Crystal; Symmetry; Theory; Remark; Result
P7 V12 Zr2; P-6, hexagonal; ML-PBEsol+SOC; -; resistivity at 300 K 146 μΩ cm
junction between In0.5Ga0.5P0.125Sb0.875 and In0.125Al0.875Sb (substrate: InSb(110)); -; ML-HSE06+SOC; this method failed a lab check; electron barrier from the first layer into the second 0.98 eV